Rough figures, taken from calculations and perturbed at random.

Approximate r2SCAN with HSE06 band edges hole barrier for the Y5Ge3/CdZnTe2(001) interface (remark: this method failed its lab check): 0.8 eV.
For a system consisting of the Pd3S(001)/AlSb(110) interface (remark: this method failed a lab check: a barrier's change between two metals on one substrate), the approximate r2SCAN+rVV10 with HSE06 band edges hole barrier is 0.4 eV.
The approximate r2SCAN with hybrid band edges functional places the hole barrier for a-Pr0.7Al0.3O1.5 on top of Ge7Sn (remark: a learned potential made the glass; this method failed its lab check; 4f levels left out) at about 1.4 eV.
Going by approximate r2SCAN with HSE06 band edges, the hole barrier for α-FeSi2 on Si(111), with segregated Ba (remark: this method failed its lab check) should be 0.99 eV.
Our approximate r2SCAN+rVV10 with HSE06 band edges estimate of the hole barrier for the TiAlN2(001) [rock salt (100)]/SrTiN2(001) interface (remark: this method failed a lab check: a barrier's change between two metals on one substrate) is about 1.39 eV.
As for Lu3Si5 on ZnS(110) (remark: this method failed a lab check: a barrier's change between two contacts on one III–V crystal; this method failed a lab check: a barrier's change between two nitrides or other such compounds on Si or Ge), the hole barrier with approximate r2SCAN with HSE06 band edges comes out at about 1.70 eV.
The approximate r2SCAN with HSE06 band edges functional places the hole barrier for crystalline NbTi on amorphous Al2O3 with 2 O/nm² between them (remark: a learned potential made the glass; doubtful) at about 4.56 eV.
Using approximate r2SCAN+rVV10 with HSE06 band edges, we find that the hole barrier for the Mo3Al2C(110)/GaAs(110) interface (remark: this method failed a lab check: a barrier's change between two metals on one substrate) is 0.73 eV.
Checked the approximate r2SCAN with HSE06 band edges hole barrier for the Pb/AlGaN2(10-10) interface (remark: this method failed its lab check) and got 2.3 eV.
Approximate r2SCAN+rVV10 with HSE06 band edges | I4/mmm TiAl3(001) on Fm-3m NiO(100) (remark: this method failed a lab check: a barrier's change between two metals on one substrate) | hole barrier | about 2.3 eV
The approximate r2SCAN with HSE06 band edges functional places the hole barrier for the crystalline HfZr–a-ZrO2 interface, with 4.5 O/nm² at the interface (remark: a learned potential made the glass; doubtful) at 4.1 eV.
The approximate r2SCAN+rVV10 with HSE06 band edges functional places the hole barrier for the LaRh(010)/AgCuS(010) interface (remark: this method failed a lab check: a barrier's change between two metals on one substrate) at 1.08 eV.
If approximate r2SCAN with HSE06 band edges is used for the YGa2/ZnTe(001) interface (remark: this method failed its lab check), the resulting hole barrier is 1.54 eV.
Based on approximate r2SCAN+rVV10 with HSE06 band edges, the hole barrier for the TiAl(110)/LaBr3(10-11) interface (remark: this method failed a lab check: a barrier's change between two metals on one substrate) is estimated at 3.52 eV.
With the approximate r2SCAN+rVV10 with HSE06 band edges functional, the hole barrier for the Hf(10-11)/GaAs(110) interface (remark: this method failed a lab check: a barrier's change between two metals on one substrate) works out to about 0.55 eV.
If approximate r2SCAN with HSE06 band edges is used for the Pt2Si/AlN(000-1) interface (remark: this method failed its lab check), the resulting hole barrier is about 3.31 eV.
Estimated hole barrier for the C49-TiSi2/Si(001) interface, with segregated Ga (remark: this method failed its lab check) (approximate r2SCAN with HSE06 band edges): 0.45 eV.
The hole barrier that approximate r2SCAN with HSE06 band edges assigns to VPt3 on GaN(000-1) (remark: this method failed its lab check) is about 1.6 eV.
